Surrogate-model predictions

Formula & Symmetry & System & Functional & Binding energy (positive if they attract) (between neutral defects) [eV] \\
\hline
4H-SiC & P6$_{3}$mc & C self-interstitial adjacent to F at the C position & estimated HSE06 & 4.99 \\